Machine-learning estimates, not calculations

At the estimated HSE06 hybrid DFT level, interstitial vanadium paired with Ge substituting for Zr in monoclinic ZrO₂ (No. 14) shows an association energy for (Ge_Zr-vanadiumᵢ)⁺ from Ge_Zr⁰ + vanadiumᵢ⁺ (positive if bound) of 1.02 eV.
At the ML-predicted HSE06 hybrid DFT level, the Oᵢ–Be_Si complex in β-Si₃N₄ (No. 176) shows an association energy for (Be_Si-Oᵢ)⁻ from Be_Si⁻ + Oᵢ⁰ (positive if bound) of 1.26 eV.
According to ML-HSE06 hybrid DFT, the Nᵢ–Hf_In complex in bixbyite In₂O₃ has an association energy for (Hf_In-Nᵢ)⁰ from Hf_In⁺ + Nᵢ⁻ (positive if bound) of 1.03 eV.
At the estimated HSE06 hybrid DFT level, the Se_F–P_F complex in fluorite CaF₂ shows an association energy for (P_F-Se_F)³⁺ from P_F²⁺ + Se_F⁺ (positive if bound) of 3.82 eV.
At the estimated HSE06 hybrid DFT level, the Oᵢ–Coᵢ complex in diamond cubic Si (No. 227) shows an association energy for (Coᵢ-Oᵢ)⁰ from Coᵢ⁰ + Oᵢ⁰ (positive if bound) of 0.39 eV.
According to ML-predicted HSE06 hybrid DFT, Sn on Al's site next to a vacancy of O in α-Al2O3 (R-3c) has an association energy for (Sn_Al-V_O)⁺ from Sn_Al⁺ + V_O⁰ (positive if bound) of 2.04 eV.
At the ML-HSE06 hybrid DFT level, the Ta_Hf–Al_Si complex in HfSiO₄ (No. 141) shows an association energy for neutral defects (positive if bound) of 4.75 eV.
At the ML-HSE06 hybrid DFT level, the Naᵢ–S_O complex in polar orthorhombic HfO₂ (No. 29) shows an association energy for (S_O-Naᵢ)⁵⁺ from S_O⁴⁺ + Naᵢ⁺ (positive if bound) of -0.42 eV.
At the estimated HSE06 hybrid DFT level, the Br_Ge–B_Si complex in zinc-blende Si₀.₅Ge₀.₅ (No. 216) (ordered alloy structure) shows an association energy for (B_Si-Br_Ge)⁰ from B_Si⁻ + Br_Ge⁺ (positive if bound) of 0.7 eV.
According to surrogate HSE06 hybrid DFT, the Cuᵢ–V_Ga complex in zinc-blende GaP has an association energy for (V_Ga-Cuᵢ)²⁻ from V_Ga³⁻ + Cuᵢ⁺ (positive if bound) of 2.41 eV.
At the ML-HSE06 hybrid DFT level, Hf on Al's site next to Nb on Al's site in wurtzite AlN (P63mc) shows an association energy for (Hf_Al-Nb_Al)²⁺ from Hf_Al⁺ + Nb_Al⁺ (positive if bound) of -0.24 eV.
According to ML-HSE06 hybrid DFT, the Mg_Sn–C_O complex in tetragonal rutile SnO₂ has an association energy for n-type limit, EF = Ec (positive if bound) of 1.51 eV.
According to ML-HSE06 hybrid DFT, the Feᵢ–Hf_Si complex in low quartz (SiO₂) has an association energy for neutral defects (positive if bound) of 0.47 eV.
At the estimated HSE06 hybrid DFT level, C on Ga's site next to Ca on Ga's site in wurtzite GaN (P63mc) shows an association energy for (C_Ga-Ca_Ga)⁺ from C_Ga⁺ + Ca_Ga⁰ (positive if bound) of 1.52 eV.
At the ML-predicted HSE06 hybrid DFT level, the Mg_Al–B_La complex in rhombohedral AlLaO₃ (No. 167) shows an association energy for (B_La-Mg_Al)³⁻ from B_La²⁻ + Mg_Al⁻ (positive if bound) of 0.1 eV.
According to ML-estimated HSE06 hybrid DFT, Lu on B's site next to interstitial N in h-BN (P63/mmc) has an association energy for EF = Ev + Eg/2 (positive if bound) of 1.8 eV.
At the ML-predicted HSE06 hybrid DFT level, the V_O–Mo_Ga complex in monoclinic Ga₂O₃ shows an association energy for neutral defects (positive if bound) of 0.4 eV.
According to surrogate HSE06 hybrid DFT, the Zn_Y–Si_Y complex in cubic Y₂O₃ (No. 206) has an association energy for (Si_Y-Zn_Y)²⁺ from Si_Y⁺ + Zn_Y⁺ (positive if bound) of 0.99 eV.
At the estimated HSE06 hybrid DFT level, the V_Cd–N_Te complex in zinc-blende CdTe (No. 216) shows an association energy for n-type limit, EF = Ec (positive if bound) of -0.7 eV.
At the ML-HSE06 hybrid DFT level, the Si_Ge–Ca_Ge complex in rutile GeO₂ shows an association energy for (Ca_Ge-Si_Ge)⁺ from Ca_Ge⁺ + Si_Ge⁰ (positive if bound) of 0.5 eV.
According to surrogate HSE06 hybrid DFT, Al on In's site next to N on P's site in zinc-blende InP (F-43m) has an association energy for neutral defects (positive if bound) of 0 eV.
At the estimated HSE06 hybrid DFT level, Hf on Al's site next to Zn on Al's site in zinc-blende AlAs (F-43m) shows an association energy for neutral defects (positive if bound) of 2.34 eV.
According to ML-estimated HSE06 hybrid DFT, the Te_As–Si_As complex in zinc-blende GaAs (No. 216) has an association energy for n-type limit, EF = Ec (positive if bound) of 0.28 eV.
At the ML-estimated HSE06 hybrid DFT level, Al on Mo's site next to Hf on Mo's site in 2H-MoS2 (P63/mmc) shows an association energy for (Al_Mo-Hf_Mo)²⁻ from Al_Mo⁻ + Hf_Mo⁻ (positive if bound) of 0.05 eV.